AmCl$_{6}$Fr$_{2}$ (#139) by ML-r2SCAN+rVV10 => cohesive energy with spin-orbit coupling 3.53 eV/atom
Cs$_{3}$O$_{6}$Rb$_{2}$Te (#12) by ML-r²SCAN => cohesive energy with spin-orbit coupling 3.30 eV/atom
SiNb4Se8 (P63/mmc) by ML-r²SCAN => cohesive energy with spin-orbit coupling 4.76 eV/atom
O$_{4}$PbZr (#88) by ML-r²SCAN => cohesive energy with spin-orbit coupling 5.41 eV/atom
TaTi4Ru3 (Pmmm) by ML-r²SCAN => cohesive energy with spin-orbit coupling 6.17 eV/atom
Ag$_{3}$CaRh$_{2}$ (#6) by ML-r²SCAN => cohesive energy with spin-orbit coupling 3.67 eV/atom
Rh5ZnGa4 (P4/mmm) by ML-r²SCAN => cohesive energy with spin-orbit coupling 4.60 eV/atom
Cu$_{9}$Ir$_{3}$La$_{2}$Sc$_{4}$ (#166) by ML-r²SCAN => cohesive energy with spin-orbit coupling 4.73 eV/atom
Hf36Zn3Ga3Ag16 (P4/mmm) by ML-r²SCAN => cohesive energy with spin-orbit coupling 4.85 eV/atom
Ba$_{2}$Cu$_{4}$PSb$_{3}$ (#115) by ML-r²SCAN => cohesive energy with spin-orbit coupling 3.60 eV/atom
Ni$_{4}$Ru$_{5}$Ta (#146) by ML-r²SCAN => cohesive energy with spin-orbit coupling 5.65 eV/atom
SSiTh (#139) by ML-r²SCAN => cohesive energy with spin-orbit coupling 5.86 eV/atom